Surrogate-model predictions

| Formula | Functional | Remark | W_sep [J/m2] |
|---|---|---|---|
| I4/mmm VNi3(112) on R-3 CrCl3(0001) | ML-predicted r²SCAN+rVV10 | this method failed a lab check: work of separation | 0.4 |
| LaGa2 (10-12) (P6/mmm) grown on TaGe2 (0001) (P6_222) | ML-predicted r²SCAN+rVV10 | - | 2.4 |